Values estimated by a neural network for known or invented materials (not first-principles results).

## amorphous Ge40Nb35Bi14Ta11 oxide
ML-DFT-r2SCAN results
remark: a learned potential made the glass
static dielectric constant ε_0: 14.1

## Mg3FeSi2O8 in P21/c
ML-HSE06, on the structure from r2SCAN results
high-frequency dielectric constant (HSE06): 2.89